Task: estimate the ML-r2SCAN meta-GGA result for K8Sb2Se (P3m1, no. 156).
Answer: estimated smallest valence-to-conduction band separation at the same k-point 0.86 eV

Q: What does ML-HSE06 hybrid DFT give for NbIrSe4 (Cm)?
A: The estimated smallest valence-to-conduction band separation at the same k-point is 0.89 eV.

Task: estimate the ML-HSE06 hybrid DFT result for Al2AsBi (I-42d, no. 122).
Answer: estimated smallest valence-to-conduction band separation at the same k-point 1.42 eV

Q: What does ML-r2SCAN+U give for Ca3Cu3O12Te2 (I2_13, no. 199)?
A: The estimated smallest valence-to-conduction band separation at the same k-point is 2.04 eV.

Q: What does ML-r2SCANh give for O16Po3ThTi4 (P2_12_12, no. 18)?
A: The estimated smallest valence-to-conduction band separation at the same k-point is 3.53 eV.

Q: What does ML-HSE06 hybrid DFT give for C4H12N2S2Zn (C2/c, no. 15)?
A: The estimated smallest valence-to-conduction band separation at the same k-point is 5.29 eV.

Q: What does ML-HSE06 hybrid DFT give for Ca2CoO6Te (P-1, no. 2)?
A: The estimated smallest valence-to-conduction band separation at the same k-point is 3.63 eV.

Task: estimate the ML-r2SCAN+rVV10 result for C16H12RhF4BaNbO2 (P-1, no. 2).
Answer: estimated smallest valence-to-conduction band separation at the same k-point 2.03 eV

Q: What does ML-HSE06 hybrid DFT give for BrCsHgTe (P2_1/m, no. 11)?
A: The estimated smallest valence-to-conduction band separation at the same k-point is 2.11 eV.

Q: What does ML-HSE06 hybrid DFT give for Bi2O6Te (P2_1/c, no. 14)?
A: The estimated smallest valence-to-conduction band separation at the same k-point is 4.98 eV.

Q: What does ML-r2SCAN meta-GGA give for AlCaO6PbY (Pc, no. 7)?
A: The estimated smallest valence-to-conduction band separation at the same k-point is 2.74 eV.

Q: What does ML-HSE06 hybrid DFT give for BBa2CsO9Ta2 (Pmc2_1, no. 26)?
A: The estimated smallest valence-to-conduction band separation at the same k-point is 3.93 eV.

Task: estimate the ML-HSE06 hybrid DFT result for As2O3S6Y4 (Iba2, no. 45).
Answer: estimated smallest valence-to-conduction band separation at the same k-point 2.63 eV

Q: What does ML-r2SCAN+rVV10 give for ordered K2Na0.75Li0.25AlP2 (P3m1, no. 156)?
A: The estimated smallest valence-to-conduction band separation at the same k-point is 1.63 eV.

Q: What does ML-r2SCAN+rVV10 give for CsK3RbNaAs2 (P-6m2)?
A: The estimated smallest valence-to-conduction band separation at the same k-point is 0.48 eV.

Q: What does ML-r2SCAN+U give for Ga2CoPuSe6 (R3)?
A: The estimated smallest valence-to-conduction band separation at the same k-point is 0.60 eV.